Approximate values: calculated results with some random noise added.

Using approximate r2SCAN, we find that the segregation energy (from the interior of In0.5Al0.5As) for Mn_Al or Mn_In at the In0.5Al0.5As/InP(001) interface (1.43 x 10^14 cm^-2) is -0.01 eV.
The table lists the approximate r2SCAN segregation energy (from the interior of In0.5Al0.5P) for Be substituting for Al, Ga or In at the In0.5Al0.5P/In0.5Ga0.5P(001) interface (1.55 x 10^14 cm^-2) as -0.19 eV.
Turning to Sb in place of As or P at the interface of In0.5Al0.5As on InP(001) (0.72×10¹⁴ per cm²), the approximate r2SCAN segregation energy (from the interior of In0.5Al0.5As) amounts to -0.13 eV.
The approximate r2SCAN segregation energy (from the interior of Ge) for Sn replacing Ge or Si at the interface between Ge and the Si(001) substrate (0.84 x 10^14 cm^-2) is about -0.04 eV.
If you need the segregation energy (from the interior of Ge) for interstitial Br at the Ge/Si(110) interface (1.59 x 10^14 cm^-2) (remark: another sort of site lies lower), approximate HSE06 gives -0.1 eV.
Evaluating the segregation energy (from the interior of GaN) for interfacial N-site P in the In0.25Ga0.75N/GaN(0001) heterostructure (2.85 x 10^14 cm^-2) with approximate HSE06 gives about -0.39 eV.
The approximate r2SCAN result for the segregation energy (from the interior of In0.5Al0.5P) of Sb in place of P at the interface of In0.5Al0.5P on In0.5Ga0.5P(001) (1.55×10¹⁴ per cm²) is about -0.25 eV.
The approximate r2SCAN data give the segregation energy (from the interior of In0.5Al0.5As) for Sc_Al or Sc_In at the In0.5Al0.5As/InP(001) interface (1.43 x 10^14 cm^-2) as about -0.13 eV.
Using approximate r2SCAN, we find that the segregation energy (from the interior of Si0.5Ge0.5) for interstitial Cu at the Si0.5Ge0.5/Si(110) interface (1.19 x 10^14 cm^-2) (remark: the alloy is an ordered stand-in) is -0.20 eV.
Note on Sb_As or Sb_P at the In0.5Al0.5As/InP(001) interface (1.43 x 10^14 cm^-2): segregation energy (from the interior of InP) with approximate r2SCAN is -0.03 eV.
For the segregation energy (from the interior of In0.5Al0.5P) of interfacial P-site Se in the In0.5Al0.5P/In0.5Ga0.5P(001) heterostructure (1.55 x 10^14 cm^-2), approximate HSE06 yields about -0.02 eV.
When interfacial P-site N in the In0.5Al0.5P/In0.5Ga0.5P(001) heterostructure (1.55 x 10^14 cm^-2) is treated with approximate r2SCAN, the segregation energy (from the interior of In0.5Al0.5P) is about -0.07 eV.
If you need the segregation energy (from the interior of Si0.5Ge0.5) for Pb in place of Ge or Si at the interface of Si0.5Ge0.5 on Si(001) (1.69×10¹⁴ per cm²) (remark: the alloy is an ordered stand-in), approximate HSE06 gives 0.00 eV.
The segregation energy (from the interior of Si0.25Ge0.75) obtained with approximate HSE06 for C substituting for Ge or Si at the interface of Ge grown on Si0.25Ge0.75(001) (1.59 x 10^14 cm^-2) (remark: the alloy is an ordered stand-in) is -0.1 eV.
For reference, the approximate HSE06 segregation energy (from the interior of Si) for Zn replacing Ge or Si at the interface between Ge and the Si(111) substrate (1.95 x 10^14 cm^-2) is about -0.87 eV.
The table lists the approximate r2SCAN segregation energy (from the interior of Si) for Ga replacing Ge or Si at the interface between Ge and the Si(110) substrate (0.8 x 10^14 cm^-2) as -0.45 eV.
Approximate r2SCAN segregation energy (from the interior of InP) for C_As or C_P at the In0.5Al0.5As/InP(001) interface (1.43 x 10^14 cm^-2): -0.3 eV.
